Machine-learning estimates, not calculations

Ce(001) on top of Al-terminated Nb2AlC(0001) / ML-r²SCAN+rVV10 (remark: this method has passed no lab check, and failed one on pairs that react) / work of separation W_sep: 2.66 J/m2
Pm-3m BaNbO3(100) covered by Cmcm ScGe(001) / ML-r²SCAN+rVV10 / work of separation W_sep: 1.64 J/m2